These calculated values have been blurred a little, so none is exact.

The approximate DFT-HSE06 prediction for the complex binding energy (neutral defects, positive = bound) of a Ca-on-Al substitution paired with an Y-on-Al substitution in AlN is 0.01 eV.
With the approximate DFT-r2SCAN functional, the activation energy of diffusion for diffusion of the Ti_{Ru}-Vac_{Ru} complex in Ru works out to 5.5 eV.
Our approximate r2SCAN (VASP, relaxed, k points: 4) estimate of the impurity segregation energy from the bulk for C for Si in plane 2 (site 1, with 2 Ge and 2 Si as neighbours) at a contact of amorphous Ti0.50(Si,Ge)0.50 on Si0.5Ge0.5, sample 17 is about -0.3 eV.
Next is a vacant O site paired with H at an interstitial site in alpha-Al2O3 (No. 167) (remark: the atom fills the vacancy), where approximate DFT-HSE06 puts the complex binding energy ((Vac_{O}-H_{i})^+ from Vac_{O}^0 + H_{i}^+, positive = bound) at about 3.46 eV.
At the approximate DFT-HSE06 level, the transition level ε(3+/+) measured down from the CBM for Bi on Si's site next to interstitial Si in diamond cubic Si (Fd-3m) is about 0.6 eV.
[approximate PBE0] The transition level ε(2-/4-) measured from the VBM for a C-on-Si substitution paired with a Ge-on-Si substitution in β-Si3N4 (remark: the host may rearrange around C_Si–Ge_Si(-4); some electrons of C_Si–Ge_Si(-4) may be the host's own; C_Si–Ge_Si(-4) may not be converged) is about 5.54 eV.
Approximate DFT-HSE06 complex binding energy ((Vac_{N}-H_{i})^0 from Vac_{N}^+ + H_{i}^-, positive = bound) for a vacancy of N next to interstitial H in BN (F-43m) (remark: v_N–H_i can rearrange into a lower defect; v_N can rearrange into a lower defect): 4.83 eV.
According to approximate DFT-r2SCAN, the GB segregation energy E_seg per defect for the Rh Σ5(210) GB with S_i (site 1) + Si_Rh (tight site) equals -0.97 eV.
Using approximate DFT-HSE06, we find that the metastable transition level ε(-/2-) measured down from the CBM for an In-on-Hf substitution paired with a Mg-on-Hf substitution in monoclinic HfO2 is 2.98 eV.
The predicted transition level ε(2+/+) measured from the VBM for a N-on-O substitution paired with a vacant O site in cubic Y2O3 (No. 206), using approximate PBE0, is 1.91 eV.
The entry for a Be-on-Ga substitution paired with a Mg-on-Ga substitution in GaAs records the approximate DFT-HSE06 complex binding energy (neutral defects, positive = bound) as -0.4 eV.
